README: all listed values are machine-learned estimates of what the stated method would give and should not be cited as calculations or measurements. Some random noise has been added.

Within the ML-predicted HSE06 approximation, the overall cluster binding energy (all species neutral, positive when more stable than the fully separated parts) for a vacant site bordered by one Be and two Sb in substitutional positions in Si (Fd-3m) takes the value about 5.0 eV.
Question: For Ca(001) deposited over B at a dose of 8.9e14 cm^-2 on ReB2(11-20) (rhenium diboride structure) (remark: not checked against measurements), what is the separation energy per unit area (after relaxation, impurity kept on the side that minimizes the energy) in ML-predicted r2SCAN? Answer: 2.9 J/m2.
The capture energy (drop in energy on adding one neutral interstitial to the neutral cluster) obtained with ML-predicted HSE06 for S at an interstitial site held at the vacancy-centred S3V cluster in germanium is 1.9 eV.
Applied to a defect pair in 4H-SiC with B at an interstitial site next to the Mo_i defect, ML-predicted HSE06 gives the pair binding energy (energy of the isolated neutral defects minus that of the neutral pair) as 1.6 eV.
This section concerns an overlayer of Mo(110) on rhombohedral perovskite-type LaAlO3(10-14) with Ti at a dose of 7.4e14 cm^-2 at the buried interface (remark: this method failed a lab check: a work of adhesion's change between two substrates), whose work of separation (relaxed, with the impurity staying on whichever surface gives the lower energy) in ML-predicted r2SCAN+rVV10 is 1.9 J/m2.
